Predictions of a model fitted to DFT for real and hypothetical materials.

[ML-r²SCAN] Ca8Al2Ge [Immm], (110) surface: work function Φ = 2.60 eV
[ML-r²SCAN with HSE06's shift] a-Ge0.05As0.35Se0.4S0.2 (remark: a learned potential made the glass; this method failed a lab check): estimated Tauc gap = 1.73 eV
[ML-optB86b-vdW] Ir2S2Y7 [Imm2]: estimated energy band gap = 0.00 eV
[ML-r²SCAN] MoNi3 on AlSb(110): specific interface energy γi = 0.55 J m⁻²
[ML-r²SCAN] Mg3O6RhY [R-3c], neutral vacancy on the Rh sublattice (V_Rh), Rh-rich: formation enthalpy = 3.16 eV
[ML-r²SCAN+U+rVV10] AgCl4LiMn [Imma]: hole effective mass = 2.82 mₑ
[ML-r²SCAN] Ba2Ga2O7Si [P2_1]: hole effective mass = 8.0 mₑ
[ML-r²SCAN] (100) CoFeO5Sb surface [C2/c]: E_vac − E_VBM = 5.42 eV
[ML-r²SCAN with HSE06 band edges] B6Ca7GeO18 [R-3], Ca-on-Ge antisite (Ca_Ge), in the growth that favours it most (remark: further charges may be stable): defect formation energy at mid-gap = 0.63 eV
[ML-r²SCAN] (100) Ru2Sn3 surface [Cmm2]: work function Φ = 4.40 eV
[ML-r²SCAN+rVV10] CaMg2Se3 [P-3m1]: enthalpy of formation = -1.75 eV per atom
[ML-r²SCAN] SrNiPdSi2 [P-6m2]: enthalpy of formation = -0.60 eV per atom